Formula; Symmetry; Method; Result
NaBa3Sm3Ti6O20; Ama2; ML-DFT (r2SCAN); effective hole mass 2.75 m_0
B21H17NO; P21; ML-r2SCAN+rVV10; effective hole mass 15.5 m_0
Al2Hf2O7; C2/c; ML-r2SCAN+rVV10, averaged at 300 K; average hole effective mass 3.21 m_0
CsRbNa4Ag2Br8; P42/mcm; ML-r2SCAN+rVV10; effective hole mass 1.37 m_0